Formula	Symmetry	System	Theory	Remark	Result
Sr3MnVRuF14	P21/c	(10-2) surface, from the bulk band edges	ML-HSE06	-	ionization energy 6.28 eV
Rb2SnF6	Imma	-	ML-r2SCAN	-	mean electron mass 0.71 m_e
Pd5Al5Lu3Dy2	Cm, monoclinic	-	ML-r2SCAN	-	energy of formation -0.88 eV/atom
BaSb2O6	P-31m	interstitial O, in the growth that favours it most	ML-r2SCAN with HSE06 band edges	further charges may be stable	formation energy with Fermi level in mid gap 2.68 eV